TaSeN (C2/m, no. 12); ML-DFT-HSE06; predicted E_gap 0.93 eV
Ni2Se4Br (Cmcm, no. 63); ML-r²SCAN+rVV10; E_f -0.28 eV per atom
Sn (Fd-3m, no. 227), dilute Al dopant; ML-DFT-r2SCAN; ΔH_sol (elemental solute reference) 0.39 eV
Al15HgAs3Ru18 (Amm2, no. 38); ML-DFT-PBEsol; E_f -0.53 eV per atom
K6ZnHg3Pb3Cl20 (C2, no. 5); ML-r²SCAN+rVV10; mh* 2.10 m0
film of Pt3Sn (111) on LaScO3 (100); ML-r²SCAN+rVV10 with HSE06 band edges; n-type barrier height 3.02 eV
Cu2F7 (Pbcn); ML-DFT-r2SCAN; predicted E_gap 0.38 eV
Fe0.84Sn0.13C0.03 metallic glass; ML-DFT-r2SCAN (remark: a learned potential made the glass); formation energy per atom 0.18 eV per atom